Estimates, from a fitted model

The room-temperature ML-estimated bulk modulus of La0.9Er0.1 comes to 24.0 gigapascals.